compound	space group	theory	estimated band gap with SOC [eV]
SrBiUO6	P-31c	ML-DFT-HSE06	2.01
CsNaCo2C8O8	C2/c	ML-DFT-HSE06	4.54